Surrogate-model predictions

We ran ML-predicted r2SCAN+rVV10 on a film of Pt$_{2}$Si(112) on Ba$_{2}$Nb$_{5}$O$_{9}$(001) and found that its work of separation is 1.68 J/m². We ran ML-predicted r2SCAN+rVV10 on Ru(0001)/HfO$_{2}$(110) (polar orthorhombic hafnia structure) (remark: this method failed a lab check: a work of adhesion's change between two substrates) and found that its work of separation is 1.99 J/m². When a film of ZrSi$_{2}$(021) on Al(111) is calculated with ML-predicted r2SCAN+rVV10, the work of separation is 2.04 J/m². We ran ML-predicted r2SCAN+rVV10 on a film of Co$_{2}$MnAl(100) on Zr(0001) and found that its work of separation is 4.46 J/m². When I-42m V3S(101) on C2/c Nb2O5(001) is calculated with ML-predicted r2SCAN+rVV10 (remark: this method failed a lab check: work of separation), the work of separation is 2.21 J/m². When a film of ZrSiS(001) on Er(10-10) is calculated with ML-predicted r2SCAN+rVV10, the work of separation is 2.22 J/m². We ran ML-predicted r2SCAN+rVV10 on a film of HfGe$_{2}$(010) on HfB$_{12}$(100) and found that its work of separation is 3.51 J/m². When Rh(001)/LaOBr(001) (matlockite structure) is calculated with ML-predicted r2SCAN+rVV10 (remark: this method failed a lab check: a work of adhesion's change between two substrates), the work of separation is 0.79 J/m². We ran ML-predicted r2SCAN+rVV10 on I4/mmm NbPd3(001) on P6/mmm LaCu2(0001) and found that its work of separation is 3.45 J/m². We ran ML-predicted r2SCAN+rVV10 on a film of CsICl$_{2}$(10-11) on La$_{2}$O$_{2}$Te(103) and found that its work of separation is 1.06 J/m². When Im-3m Nb(100) on P6/mmm BaAg5(11-21) is calculated with ML-predicted r2SCAN+rVV10, the work of separation is 2.39 J/m². We ran ML-predicted r2SCAN+rVV10 on a film of BaZrO$_{3}$(110) on MnF$_{2}$(100) and found that its work of separation is 1.45 J/m². When Pt$_{3}$Sn(111)/Si$_{3}$N$_{4}$(10−10) (β-silicon nitride structure) is calculated with ML-predicted r2SCAN+rVV10 (remark: this method failed its lab check), the work of separation is 2.15 J/m². We ran ML-predicted r2SCAN+rVV10 on a film of LaGa$_{2}$(10-11) on TaGe$_{2}$(10-10) and found that its work of separation is 2.31 J/m². We ran ML-predicted r2SCAN+rVV10 on Zn(0001)/Si-terminated CoSi(111) (FeSi structure) (remark: this method has passed no lab check, and failed one on pairs that react) and found that its work of separation is 2.41 J/m². When a film of Co$_{2}$FeAl(111) on PbTi$_{3}$O$_{7}$(100) is calculated with ML-predicted r2SCAN+rVV10 (remark: this method failed a lab check: work of separation), the work of separation is 1.31 J/m². We ran ML-predicted r2SCAN+rVV10 on a film of PaN(100) on Zn(0001) and found that its work of separation is 1.75 J/m². When Au(001)/RuO$_{2}$(100) (rutile structure) is calculated with ML-predicted r2SCAN+rVV10 (remark: this method has passed no lab check, and failed one on pairs that react), the work of separation is 1.01 J/m². When a film of Pt(100) on tetragonal YSi$_{2}$(103) is calculated with ML-predicted r2SCAN+rVV10, the work of separation is 4.97 J/m². When a film of V$_{2}$C(010) on Ta(100) is calculated with ML-predicted r2SCAN+rVV10, the work of separation is 4.76 J/m². We ran ML-predicted r2SCAN+rVV10 on a film of Cu(111) on LaZn(100) and found that its work of separation is 2.72 J/m². When a film of HfTe$_{5}$(010) on YB$_{4}$(100) is calculated with ML-predicted r2SCAN+rVV10, the work of separation is 1.3 J/m². When Pm-3n Cr3Si(110) on F-43m InSb(110) is calculated with ML-predicted r2SCAN+rVV10 (remark: this method failed a lab check: work of separation), the work of separation is 3.3 J/m². We ran ML-predicted r2SCAN+rVV10 on a film of WN(0001) on TaGe$_{2}$(10-11) and found that its work of separation is 4.53 J/m².